Calculated results with some random noise added

crystal & case & method & result \\
\hline
Sc2O3 & interstitial Mn atoms carrying total charge +3, bixbyite, unpaired electrons: 4 & approximate r2SCAN & activation energy for migration (in all three dimensions) 1.15 eV \\
α-Al2O3 & 0 state of Ni_i & approximate r2SCAN & migration barrier (in all three dimensions) 1.92 eV \\